According to ML-r2SCAN+rVV10, SrBa2Te3 (Immm) has an average speed of sound of 2.21 km/s.

According to ML-r²SCAN, Cu17In2 (R-3m) has an imaginary part of the interband dielectric function at 0.5 eV of 124.

According to ML-r²SCAN, MnAgGe2 (Cmme) has a solar energy absorption of an opaque layer of 36.1 %.

At the ML-r²SCAN level, LuTaO4 (P2/c) shows a predicted Eg^dir of 4.87 eV.